Formula, Symmetry, Functional, Direct absorption edge (α = 1 μm⁻¹) [eV]
PbLa2I2, P-3m1, ML-r2SCAN+rVV10 shifted to the HSE06 gap, 0.74
Sr3O4F2, P-1, ML-r2SCAN+U shifted to the HSE06 gap, 5.30
Sr2SiS4, Fddd, ML-r2SCAN shifted to the HSE06 gap+SOC, 4.35
Zr6CF14, Cmce, ML-r2SCAN shifted to the HSE06 gap, 1.82
CeCoBi, F-43m, ML-r2SCAN+rVV10 shifted to the HSE06 gap, 1.17
Tl2BaS2, R-3m, ML-r2SCAN+rVV10 shifted to the HSE06 gap, 2.53
Sr3Zn4Ni2Ge6O21, Pnma, ML-r2SCAN shifted to the HSE06 gap, 4.82
Sr2PdS2F2, P-4m2, ML-r2SCAN shifted to the HSE06 gap, 2.08
C7H14BiNO2Re2, P21, ML-r2SCAN+rVV10 shifted to the HSE06 gap, 3.42
BaLaBS4, P21/m, ML-r2SCAN shifted to the HSE06 gap, 3.56
Ge3TeO4I2, Amm2, ML-r2SCAN shifted to the HSE06 gap+SOC, 2.27
Y6MgGe2Se14, P3, ML-r2SCAN shifted to the HSE06 gap, 2.51